Surrogate-model predictions

Formula  Method  Remark  Work of separation (WoS) [J/m2]
cubic Ir(100) grown on cubic LiBr(100)  ML-predicted r²SCAN+rVV10  this method failed a lab check: work of separation  0.68
rhombohedral InF3(11-20) grown on orthorhombic BaH2(001)  ML-predicted r²SCAN+rVV10  -  1.12
fcc Cu(100) grown on monoclinic TaSe3(10-1)  ML-predicted r²SCAN+rVV10  -  0.9
cubic Rb2PtCl6(111) grown on rhombohedral KErS2(0001)  ML-predicted r²SCAN+rVV10  -  0.41
tetragonal AgGaS2(101) grown on cubic CsPbBr3(100)  ML-predicted r²SCAN+rVV10  -  0.45
MoSi2-type TaNi2(112) grown on monoclinic Pt5Se4(001)  ML-predicted r²SCAN+rVV10  -  2.72
P6/mmm HfB2(10-11) on Fd-3m ZnRh2O4(110)  ML-predicted r²SCAN+rVV10  this method failed a lab check: work of separation  4.15
α2-Ti3Al(10-10) grown on hexagonal Pm(0001)  ML-predicted r²SCAN+rVV10  -  2.86
P6/mmm TaB2(0001) on Pmc21 AlGaN2(010) [wurtzite (10-10)]  ML-predicted r²SCAN+rVV10  this method failed a lab check: work of separation  3.89
Pm-3m LaMg(100) on R-3m Ti8C5(01-12)  ML-predicted r²SCAN+rVV10  -  1.83
P63/mmc Zr(10-11) on P63/mmc Cd(0001)  ML-predicted r²SCAN+rVV10  -  2.31
P63/mmc Ti2GaN(0001) on P21/m TaSe3(10-1)  ML-predicted r²SCAN+rVV10  -  2.63
orthorhombic PtSi(101) grown on L10 MnPt(110)  ML-predicted r²SCAN+rVV10  -  3.44
cubic MgAl2O4(110) grown on half-Heusler NbFeSb(110)  ML-predicted r²SCAN+rVV10  -  2.04
tetragonal Y2BiO2(101) grown on orthorhombic BaPdS2(010)  ML-predicted r²SCAN+rVV10  this method failed a lab check: work of separation  1.33
I41/amd WB(001) on P42/mnm CoGa3(001)  ML-predicted r²SCAN+rVV10  -  3.45
P-62m Pd2Si(0001) on Fd-3m MgCu2(111)  ML-predicted r²SCAN+rVV10  -  2.89
P4/mmm NbIr(110) on I4mm Pb2ZrTiO6(110) [perovskite (100)]  ML-predicted r²SCAN+rVV10  this method failed a lab check: work of separation  2.94
Pm-3m FeRh(110) on Fm-3m Mg2Si(110)  ML-predicted r²SCAN+rVV10  this method failed a lab check: work of separation  2.48
Pm-3m LaAlO3(110) on P-4m2 HgCdTe2(100) [zincblende (110)]  ML-predicted r²SCAN+rVV10  -  0.46
MAX-phase Ti2AlN(0001) grown on cubic BaNbO3(111)  ML-predicted r²SCAN+rVV10  -  2.86
Pm-3n Nb3Ge(100) on R-3m SrSn2As2(0001)  ML-predicted r²SCAN+rVV10  -  2.1
TaN(10-10) (P-6m2) grown on rhombohedral CsGeI3(11-20)  ML-predicted r²SCAN+rVV10  this method failed a lab check: work of separation  0.26
cubic LaSe(100) grown on hexagonal AlB2(0001)  ML-predicted r²SCAN+rVV10  -  2.39